Machine-learning estimates for materials that may not exist (not first-principles results)

With ML-DFT-HSE06, we obtain for K2CrNp3O12 (space group No. 2) an estimated electronic band gap of 2.64 eV.
With ML-G0W0 with spin-orbit coupling, we obtain for Be2SbN3 (space group C2/m) an estimated electronic band gap of 3.84 eV.
Calculations on BaGaTeI2Br (space group No. 62) with ML-DFT-HSE06 yield an estimated electronic band gap of 2.86 eV.
Calculations on C16H20N2O6 (space group No. 2) with ML-DFT-HSE06 yield an estimated electronic band gap of 3.71 eV.
With ML-GW (G₀W₀@r²SCAN), we obtain for Cu2SrSiTe3S (space group No. 8) an estimated electronic band gap of 1.50 eV.
Calculations on Ge4RuO10 (space group No. 136) with ML-DFT-HSE06 yield an estimated electronic band gap of 2.53 eV.
With ML-DFT-HSE06, we obtain for CoBiSb2 (space group No. 71) an estimated electronic band gap of 0.00 eV.
With ML-DFT-HSE06, we obtain for RbTl2Bi3H12 (space group No. 166) an estimated electronic band gap of 1.39 eV.